# Estimates from a network trained on simulations for real and hypothetical materials

* PtOS (P3m1): ML-r2SCAN+rVV10 and r2SCAN largest thin-film piezoelectric coefficient e31,f 0.6 C/m²
* rhombohedral Sr24PaV15O64 (R3m): ML-DFT (r2SCAN) largest thin-film piezoelectric coefficient e31,f 0.24 C/m²
* CdZnS2 (Pmc21): ML-DFT (r2SCAN) largest thin-film piezoelectric coefficient e31,f 0.36 C/m²
* orthorhombic GeAl4O7 (Pmn2_1): ML-DFT (r2SCAN) largest thin-film piezoelectric coefficient e31,f 0.4 C/m²
* hexagonal Ca2Pt3O8 (P6_3mc): ML-DFT (r2SCAN) largest thin-film piezoelectric coefficient e31,f 0.6 C/m²
* monoclinic Cu4MnGe2Te7 (C2): ML-r2SCAN and PBEsol+U largest thin-film piezoelectric coefficient e31,f 0.06 C/m²
* monoclinic LiAgV2Te3 (Pc): ML-r2SCAN+rVV10 and r2SCAN largest thin-film piezoelectric coefficient e31,f 0.30 C/m²
* tetragonal Zr3Pd4As4 (I-42m): ML-DFT (r2SCAN) largest thin-film piezoelectric coefficient e31,f 0.14 C/m²
* Na3Ca3AlP4 (P63mc): ML-DFT (r2SCAN) largest thin-film piezoelectric coefficient e31,f 0.35 C/m²
* AgLu5S8 (F-43m): ML-DFT (r2SCAN) largest thin-film piezoelectric coefficient e31,f 0.08 C/m²
* rhombohedral CdAlAsS (R3m): ML-r2SCAN+rVV10 and r2SCAN largest thin-film piezoelectric coefficient e31,f 0.12 C/m²
* orthorhombic C3H5PbO2SZn (P2_12_12_1): ML-r2SCAN+rVV10 and r2SCAN largest thin-film piezoelectric coefficient e31,f 0.10 C/m²